Estimates, from a fitted model

For each compound: ML-estimated forbidden gap [electron volts]; ML-estimated linear coefficient of thermal expansion [×10⁻⁶ K⁻¹]; ML-estimated enthalpy of formation [eV per atom]; ML-estimated thermal conductivity [W/(m K)]; ML-estimated static dielectric constant
KNa$_3$O$_5$S is 5.4 25.6 -2.05 1.5 7.0
Cu$_6$InO$_8$ is 1.3 6.2 -0.90 4.6 10.3
LuSeBr is 3.2 14.9 -2.06 2.8 10.4
BaFSSr is 2.6 21.1 -2.93 14 10.0
Al$_2$F$_{24}$Li$_{12}$Pb$_3$ is 6.2 24.3 -3.09 1.4 15.7
Cs$_2$Se$_2$Zn is 3.5 26.2 -1.26 0.72 8.0
Ag$_{1.8}$Li$_{0.2}$Se (#19) is 0.49 21.3 -0.24 0.25 19.0
TlBiTe$_{2.91}$S$_{0.09}$ is 0.32 17.5 -0.20 0.44 79
Eu2P2IO9 is 2.6 11.3 -2.80 3.4 9.6
Gd$_{0.1}$Bi$_{1.9}$Te$_3$ is 0.23 15.0 -0.24 1.2 108
MgHg2Br4Cl2 is 3.3 34.9 -1.04 0.45 10.0
Ag0.3072Cu0.0128Bi2Se3 is 0.61 15.8 -0.31 0.64 64
ZnSrSiTe4 is 1.4 17.1 -0.78 0.8 11.8
AsF$_3$O$_4$Pb$_3$ is 4.0 18.4 -1.78 0.9 27.0
H$_9$NZr$_3$ is 2.7 13.0 -0.57 13 17.3
As0.93Al0.07 is 0.9 12.7 -0.09 2.3 17.8
Hg3InS4Br is 2.2 19.4 -0.48 0.59 16.5
K2Lu3CuSe6 is 1.9 15.9 -1.73 1.4 11.9
Ca$_2$CdFe$_2$O$_9$Y$_2$ is 2.1 10.4 -2.77 2.8 21.2
Be$_3$Al$_2$Si$_{5.94}$Mn$_{0.06}$O$_{18}$ is 7.6 -0.4 -3.17 10 5.0
InK$_3$P$_2$ is 1.4 26.2 -0.52 1.5 10.9
Pt0.92Pd0.08O2 is 1.3 4.6 -0.56 39 13.9
Ca0.98Ba0.02Te (Fm-3m) is 3.8 15.2 -1.90 4.7 10.6
AgHg$_{0.25}$Cd$_{0.75}$SI is 2.1 16.4 -0.44 0.33 11.1
Al$_{0.54}$In$_{0.46}$As$_{0.75}$Sb$_{0.25}$ is 1.3 5.4 -0.38 5.0 13.0
Rb$_{0.7}$Cs$_{0.3}$CaF$_3$ is 10.7 23.0 -3.74 1.9 7.7
Si$_{0.1}$Ge$_{0.9}$Se is 1.3 14.3 -0.29 1.2 18.7
CsO$_{10}$Sr$_2$V$_3$ is 2.9 12.1 -2.76 1.4 10.1
La$_{0.04}$Pr$_{1.96}$O$_3$ is 4.1 12.3 -3.75 2.5 25.2
Zn0.11Mg0.89Se is 3.9 15.7 -1.44 2.2 14.1
SnCoNd2O6 is 2.4 9.9 -2.76 2.7 17.8
Si$_{0.4}$Re$_{0.6}$O$_2$ is 1.1 5.0 -2.12 9 11.9